Machine-learning estimates

[an ML model of the study of a defect (r2SCAN, against HSE06's band edges)] Al7BN8 (Cm, #8), interstitial argon (remark: further charges may be stable): mid-gap defect formation energy in the most favourable chemical-potential limit = 7.52 eV
[ML-r2SCAN+rVV10] orthorhombic AuSn4(001) on tetragonal MnO2(110), coincidence cell 2 (remark: this method failed a lab check): work of separation (WoS) = 1.82 J/m^2
[ML-r2SCAN+rVV10] LiTl4F5(110) slab (P-1, #2): surface energy = 0.25 J/m^2
[ML-r²SCAN] CdS(000-1) contacted by ScPd: interface energy per unit area = -1.10 J/m^2
[ML-r²SCAN] TaW3Ge4 (Pm), (210) surface: Ead of H using r²SCAN = -0.64 eV
[ML-r2SCAN+rVV10] La(111)/NaCl(110) (rock salt structure) interface (remark: this method failed a lab check): interfacial cleavage energy = 0.62 J/m^2
[ML-r2SCAN+rVV10] Rb2CaUSe4 (P2/m, #10): E_f = -1.77 eV atom⁻¹
[ML-r2SCAN with HSE06 band edges] ScVO4 (I4_1/a, #88), fluorine incorporated on the oxygen sublattice (remark: further charges may be stable): (+1/0) CTL above the VBM = 2.51 eV
[ML-r2SCAN+U] KCdFeVO5F (Pm, #6): estimated electronic band gap = 2.55 eV
[ML-r2SCAN+D3] a-Te-Si-Ge (23 at.% Si and 21 at.% Ge, balance Te) (remark: a learned potential made the glass): formation energy E_f = 0.05 eV atom⁻¹
[ML-r²SCAN] amorphous SiO2/HfO2 with an oxide layer of 50% Pm and 50% In, at 3.6×10¹⁴ cations/cm² (remark: a learned potential made the glass; this method failed a lab check; the HfO2 is largely crystalline): gate threshold voltage shift = -0.359 V
[ML-r2SCAN+rVV10] YRu(100) slab (Pm-3m, #221): surface energy = 2.05 J/m^2
[ML-GGA-PBEsol] Cr2Pd9Sn(010) slab (Cc, #9): work function = 4.79 eV
[ML-r²SCAN] Li2Pt6Cu (P-31m, #162), Pt and Li on each other's sites, charge: 0: swap energy ΔE_swap for two nearby atoms = 0.96 eV
[ML-r²SCAN] Ba3SrCa4Zn12 (I4/mmm): room-temperature resistivity = 70 μΩ cm
[ML-r2SCAN+U] FeNi3PdF10 (P4_2/nmc, #137): compression modulus = 122 GPa
[ML-r2SCAN+rVV10] C14H12CdN4O2Cr2 (P-1, #2): estimated electronic band gap = 2.67 eV
[ML-r2SCAN+rVV10] a-Se-Si (4 at.% Si, balance Se) (remark: a learned potential made the glass): Young's modulus = 11.3 GPa
[ML-r²SCAN] Mg8PtSn2 (Immm): E_f = -0.29 eV atom⁻¹
[ML-r2SCAN+rVV10] Cr(110)/Mo5Si3(101) (W5Si3 structure) interface (remark: this method failed a lab check): interfacial cleavage energy = 4.34 J/m^2
[ML-r²SCAN] Y6Ru2Ag(010) slab (Immm, #71): work function = 2.82 eV
[ML-r2SCAN+U] Ti2Mo2O(Sb2O7)2 (P-1): compression modulus = 64 GPa
[an ML model of a dielectric-dependent hybrid with spin–orbit coupling] KTa0.5Nb0.5O3/NaSbO3 heterojunction, pseudomorphic on NdScO3(001) (remark: this method failed a lab check): Ec(NaSbO3) - Ec(KTa0.5Nb0.5O3) = -0.95 eV
[ML-r2SCAN+rVV10] Li3LaAs2(0001) slab (P-3m1, #164): ionization potential (IP) = 3.38 eV
[ML-r²SCAN] crystalline Pt–SiO2 interface (remark: a learned potential made the glass; this method failed a lab check): metal gate effective work function = 5.38 eV
[ML-r²SCAN] KNiP2Pd5 (C2/c, #15): E_f = -0.41 eV atom⁻¹
[ML-r²SCAN] Mg2Pd9Te(101) slab (P4/mmm, #123): surface energy = 1.37 J/m^2
[ML-r²SCAN] crystalline MoScN2–ZrO2 interface, with 2 interfacial O atoms per nm² (remark: a learned potential made the glass): work of separation with slabs frozen at the interface geometry = 4.00 J/m^2
[ML-HSE] KNa2NpO4 (Fmmm): estimated electronic band gap = 3.16 eV
[ML-HSE] Cu3CoBi8O16 (P-4m2): estimated electronic band gap = 2.24 eV
[ML-r2SCAN+rVV10] Au(111)/1L-PtSe2: unrelaxed interfacial cleavage energy = 0.80 J/m^2
[ML-r2SCAN with hybrid band edges] Lu0.7Ga0.3O0.91N0.39/4H-SiC heterojunction (remark: a learned potential made the glass; this method failed a lab check): CBO (Lu0.7Ga0.3O0.91N0.39 minus 4H-SiC) = -0.40 eV